These calculated values have been blurred a little, so none is exact.

For interstitial Cu at the InAs/GaSb(001) interface (1.33×10¹⁴ cm⁻²), approximate HSE06 gives the partition energy in InAs relative to GaSb as -0.1 eV.
In the case of Zn in place of Ge or Si at the interface of Si0.75Ge0.25 on Si(001) (1.69×10¹⁴ per cm²) (remark: the alloy is an ordered stand-in), the dopant energy difference (Si₀.₇₅Ge₀.₂₅ interior minus Si interior) from approximate r2SCAN is -0.35 eV.
Density functional theory with approximate HSE06 puts the partition energy in Al₀.₂₅Ga₀.₇₅As relative to GaAs for interfacial Mg occupying Al or Ga lattice sites in the Al₀.₂₅Ga₀.₇₅As/GaAs(001) heterostructure (1.56×10¹⁴ cm⁻²) at about 0.1 eV.
Within approximate r2SCAN, the partition energy in AlN relative to GaN for interfacial B occupying Al or Ga lattice sites in the AlN/GaN(0001) heterostructure (2.85×10¹⁴ cm⁻²) comes to 0.20 eV.
The approximate r2SCAN number for the dopant energy difference (Si₀.₇₅Ge₀.₂₅ interior minus Si interior) of Si₀.₇₅Ge₀.₂₅ on (001) Si with Tl substitution for either Ge or Si at the interface (1.69×10¹⁴ cm⁻²) (remark: the alloy is an ordered stand-in) is about -0.06 eV.
Using approximate HSE06, we find that the partition energy in Al₀.₂₅Ga₀.₇₅N relative to GaN for oxygen substituted for nitrogen at the interface of Al₀.₂₅Ga₀.₇₅N grown on GaN(0001) (2.85×10¹⁴ cm⁻²) is 0.0 eV.
For reference, the approximate r2SCAN impurity energy in bulk germanium relative to bulk silicon for Te_Ge or Te_Si at the Ge/Si(001) interface (1.69×10¹⁴ cm⁻²) is 0.2 eV.
Approximate r2SCAN | Si₀.₇₅Ge₀.₂₅ on (110) Si with Ga substitution for either Ge or Si at the interface (1.19×10¹⁴ cm⁻²) (remark: the alloy is an ordered stand-in) | dopant energy difference (Si₀.₇₅Ge₀.₂₅ interior minus Si interior) | -0.02 eV
In the case of Cu as an interstitial at the interface of Si0.5Ge0.5 on Ge(001) (1.55×10¹⁴ per cm²) (remark: another sort of site lies lower; the alloy is an ordered stand-in), the dopant energy difference (Si₀.₅Ge₀.₅ interior minus Ge interior) from approximate r2SCAN is about -0.4 eV.
Property: partitioning energy (bulk Ge minus bulk Si₀.₂₅Ge₀.₇₅); system: the Na interstitial at the interface between the Ge layer and the underlying Si₀.₂₅Ge₀.₇₅(001) (1.59×10¹⁴ cm⁻²) (remark: the alloy is an ordered stand-in); approximate HSE06 value: about -0.05 eV.
This section concerns Te in place of As at the interface of AlAs on GaAs(001) (1.56×10¹⁴ per cm²), whose partition energy in AlAs relative to GaAs in approximate HSE06 is about 0.03 eV.
The partition energy in AlN relative to GaN that approximate HSE06 assigns to Te in place of N at the interface of AlN on GaN(0001) (2.85×10¹⁴ per cm²) is about 1.14 eV.
Next is selenium substituted for arsenic at the interface of In₀.₅Al₀.₅As grown on In₀.₅Ga₀.₅As(001) (1.44×10¹⁴ cm⁻²), where approximate HSE06 puts the partition energy in In₀.₅Al₀.₅As relative to In₀.₅Ga₀.₅As at 0.14 eV.
The entry for Si₀.₅Ge₀.₅ on (111) Si with In substitution for either Ge or Si at the interface (1.95×10¹⁴ cm⁻²) (remark: the alloy is an ordered stand-in) records the approximate r2SCAN dopant energy difference (Si₀.₅Ge₀.₅ interior minus Si interior) as -0.2 eV.
If approximate r2SCAN is used for Mg substituting for Ge or Si at the Si/Si₀.₇₅Ge₀.₂₅(001) interface (1.66×10¹⁴ cm⁻²) (remark: the alloy is an ordered stand-in), the resulting partitioning energy (bulk Si minus bulk Si₀.₇₅Ge₀.₂₅) is 0.3 eV.
Turning to Sb in place of As or P at the interface of In0.5Ga0.5P on GaAs(001) (1.56×10¹⁴ per cm²), the approximate HSE06 partition energy in In₀.₅Ga₀.₅P relative to GaAs amounts to 0.00 eV.
Applied to Si₀.₅Ge₀.₅ on (001) Si with Sn substitution for either Ge or Si at the interface (1.69×10¹⁴ cm⁻²) (remark: the alloy is an ordered stand-in), approximate r2SCAN gives the dopant energy difference (Si₀.₅Ge₀.₅ interior minus Si interior) as -0.1 eV.
